Machine-learning estimates, not calculations

## monoclinic HfO2, extra, interstitial Cu atom next to an extra, interstitial Li atom
ML-HSE06 results
binding energy (positive if they attract) (between neutral defects): 1.39 eV